- In0.1875Al0.8125As0.875Sb0.125/indium arsenide interface on GaSb(001): ML-HSE06 + SOC (remark: this method failed a lab check) valence band offset Ev(In0.1875Al0.8125As0.875Sb0.125) − Ev(InAs) 0.0 eV